Surrogate-model predictions

1. β-Ga2O3, Mo on Ga's site next to Ti on Ga's site: surrogate HSE06 (remark: shallow levels aren't counted) +3/+2 level relative to the VBM 1.69 eV